Values estimated by a neural network for possibly hypothetical materials.

ML-HSE06 run on BaSrK2Br6 [P21/c, #14] finished: estimated minimum vertical gap between the valence and conduction bands = 5.90 eV
ML-HSE06 run on N14H8Ge4 [C2/m, #12] finished: estimated minimum vertical gap between the valence and conduction bands = 4.11 eV